To the reader: each result here is what a machine-learned model estimates the named functional would give, not a calculation or measurement. Some random noise has been added.

Result for the interface between Ru(0001) and SrF2(111) containing 2/3 ML of F (remark: this method failed a lab check: a work of adhesion's change between two substrates), ML-predicted r2SCAN+rVV10 level, interfacial work of separation (both surfaces relaxed, impurity retained by the one that binds it more strongly): 0.75 J m⁻².
For Cu(111) on RuO2(110) with 0.40 ML of C where the two meet (remark: not checked against measurements), the ML-predicted DFT-r2SCAN interfacial work of separation (both surfaces relaxed, impurity retained by the one that binds it more strongly) is 1.64 J m⁻².
According to ML-predicted DFT-HSE06, the E_b (isolated defects minus complex) for neutral pair from neutral constituents for a defect pair of the Au interstitial and a Zn dopant on a Ge site in zinc blende Si₀.₅Ge₀.₅ (chemically ordered alloy) equals about 1.4 eV.
Within the ML-predicted DFT-HSE06 approximation, the binding energy (positive if they attract) (between neutral defects) for a Na–P defect pair (Na_{i}–P_{O}) in zircon-type ZrSiO4 takes the value 3.6 eV.
The entry for an interstitial N atom at the Mo3Ge/SiGe(110) interface (remark: an idealized interface) records the ML-predicted DFT-r2SCAN segregation energy as -1.8 eV.
What does ML-predicted DFT-HSE06 give for the association energy for neutral pair from neutral constituents (> 0 is attractive) of S replacing O next to an interstitial Pd atom in ordered Hf<sub>0.5</sub>Zr<sub>0.5</sub>O<sub>2</sub> (Pc, monoclinic, alloy in an ordered configuration)? 0.35 eV.
The table lists the ML-predicted DFT-HSE06 pairing energy (positive if bound) for neutral pair from neutral constituents for the Br(S)-Nb(Zn) complex in cubic ZnS as about 0.64 eV.
Within ML-predicted DFT-r2SCAN, the segregation energy (energy change on moving the dopant from inside the semiconductor to its most stable interface site) for a single Na interstitial where Al (fcc) meets Si(110) (remark: an idealized interface) comes to about -1.46 eV.
The ML-predicted DFT-HSE06 value of the sequential binding energy (energy with which the preformed neutral cluster holds one further neutral interstitial) for an extra Hf atom between lattice sites bound to a complex of one vacancy and one Ga on adjoining lattice sites in diamond cubic Si (Fd-3m) is about 3.4 eV.
If you need the separation energy per unit area (after relaxation, impurity kept on the side that minimizes the energy) for Ag(001) in contact with IrO2(100) across an interface containing 1.2e15 Cl atoms per square centimetre (remark: this method has passed no lab check, and failed one on pairs that react), ML-predicted r2SCAN+rVV10 gives 1.60 J m⁻².
In the case of Cl on F's site next to Mo on Ca's site in CaF2 (Fm-3m), the pair binding energy (> 0 is attractive) for neutral pair from neutral constituents from ML-predicted DFT-HSE06 is -0.1 eV.
For the binding energy of the complex (neutral pair from neutral constituents, isolated defects minus complex) of Na on Si's site next to interstitial Pt in diamond cubic Si (Fd-3m), ML-predicted DFT-HSE06 yields 3.1 eV.
For interstitial C next to interstitial Nb in rhombohedral LaAlO3 (R-3c), we find the ML-predicted DFT-HSE06 pairing energy for neutral defects (positive if bound) to be 4.69 eV.
Next is Bi at a site normally held by Si at the plane of contact between Ni2Ga3 (relaxed from COD 7221118) and Si(110) (remark: an idealized interface), where ML-predicted DFT-r2SCAN puts the interfacial dopant segregation energy at about -1.22 eV.
